Estimated by a model fitted to DFT

[estimated r2SCAN] bixbyite indium sesquioxide (Ia-3, #206), Br_i diffusion, q = +3: migration barrier = 1.49 eV
[estimated HSE06] hexagonal lanthanum(III) oxide, defect pair of potassium at the lanthanum position and hafnium at the lanthanum position (KLa–HfLa) (remark: shallow levels aren't counted): transition level above valence band (-1/-2) = 5.07 eV
[surrogate HSE06] hafnon (hafnium orthosilicate), defect pair of magnesium at the hafnium position and bromine at the oxygen position (MgHf–BrO): binding energy (positive if they attract) (Br_O(+2) + Mg_Hf(+1) → Br_O–Mg_Hf(+3)) = 1.42 eV
[surrogate HSE06] 4H-silicon carbide, defect pair of vanadium at the silicon position and aluminum at the carbon position: binding energy (positive if they attract) (Al_C(-1) + vanadium_Si(0) → Al_C–vanadium_Si(-1)) = 0.65 eV
[ML-HSE06] C-type yttrium(III) oxide, defect pair of an interstitial fluorine atom and copper at the yttrium position (F_i–Cu_Y): binding energy (positive if they attract) (Cu_Y(-2) + F_i(-1) → Cu_Y–F_i(-3)) = -0.18 eV
[surrogate HSE06] monoclinic HfO2 (P21/c), interstitial F next to interstitial Mn: binding energy (positive if they attract) (between neutral defects) = 2.78 eV
[ML-predicted HSE06] diamond cubic silicon, defect pair of an interstitial copper atom and an interstitial chromium atom (Cu_i–Cr_i) (remark: shallow levels aren't counted): transition level above valence band (+2/+1) = 0.35 eV
[surrogate HSE06] alpha-quartz SiO2 (P3221), Al on Si's site next to Ca on Si's site: binding energy (positive if they attract) (between neutral defects) = 1.92 eV
[ML-predicted r2SCAN] WC-type tantalum mononitride (P-6m2, #187), tantalum-vacancy-assisted migration of tantalum-site calcium: migration barrier = 3.81 eV
[surrogate HSE06] monoclinic zirconium oxide (P21/c, #14), defect pair of carbon at the zirconium position and aluminum at the zirconium position (CZr–AlZr): binding energy (positive if they attract) (Al_Zr(0) + C_Zr(+1) → Al_Zr–C_Zr(+1)) = 1.03 eV
[surrogate HSE06] zinc-blende ZnS, defect pair of manganese at the zinc position and aluminum at the zinc position (MnZn–AlZn): binding energy (positive if they attract) (Al_Zn(+1) + Mn_Zn(0) → Al_Zn–Mn_Zn(+1)) = 0.11 eV
[ML-estimated r2SCAN] CdTe (F-43m), Hf migration by the interstitial mechanism, zinc-blende, charge 0: migration barrier = 1.1 eV
[estimated HSE06] zinc-blende indium(III) phosphide, defect pair of rhenium at the indium position and cadmium at the indium position (ReIn–CdIn): binding energy (positive if they attract) (Fermi level at the valence band's top) = 0.61 eV
[ML-predicted HSE06] alpha-aluminium oxide, defect pair of lithium at the aluminum position and bromine at the oxygen position (LiAl–BrO) (remark: shallow levels aren't counted): transition level below conduction band (0/-1) = 6.42 eV
[ML-HSE06] bixbyite scandium(III) oxide, defect pair of an interstitial iron atom and antimony at the scandium position (Fe_i–Sb_Sc): binding energy (positive if they attract) (between neutral defects) = 0.58 eV
[estimated HSE06] ordered Hf0.5Zr0.5O2 (Pc, #7), defect pair of germanium at the zirconium position and cadmium at the hafnium position (GeZr–CdHf), an ordered alloy: binding energy (positive if they attract) (Cd_Hf(+1) + Ge_Zr(+1) → Cd_Hf–Ge_Zr(+2)) = 0.38 eV
[ML-predicted HSE06] beta-silicon nitride, defect pair of titanium at the silicon position and tantalum at the silicon position (TiSi–TaSi): binding energy (positive if they attract) (Ta_Si(-1) + Ti_Si(-2) → Ta_Si–Ti_Si(-3)) = 0.03 eV
[ML-predicted HSE06] ZnTe (F-43m), Nb on Zn's site next to interstitial Cl: binding energy (positive if they attract) (between neutral defects) = 1.54 eV
[ML-estimated HSE06] zinc-blende ZnSe, defect pair of scandium at the zinc position and chlorine at the selenium position (ScZn–ClSe) (remark: shallow levels aren't counted): transition level above valence band (+2/0) = 2.2 eV
[ML-estimated HSE06] 2H-molybdenum(IV) sulfide, defect pair of lithium at the molybdenum position and chlorine at the sulfur position (LiMo–ClS): binding energy (positive if they attract) (between neutral defects) = 2.26 eV
[surrogate r2SCAN] diamond-cubic carbon (Fd-3m, #227), O_i diffusion, q = 0: migration barrier = 3.55 eV
[ML-estimated HSE06] zirconium orthosilicate (I41/amd, #141), defect pair of tungsten at the silicon position and lanthanum at the zirconium position (WSi–LaZr): binding energy (positive if they attract) (La_Zr(-1) + W_Si(-1) → La_Zr–W_Si(-2)) = 0.02 eV
[ML-HSE06] zinc-blende boron arsenide, defect pair of germanium at the boron position and carbon at the boron position (GeB–CB): binding energy (positive if they attract) (C_B(-1) + Ge_B(+1) → C_B–Ge_B(0)) = 0.66 eV
[estimated HSE06] wurtzite ZnO (P63mc), P on Zn's site next to interstitial Fe (remark: shallow levels aren't counted): transition level above valence band (+5/+4) = 0.48 eV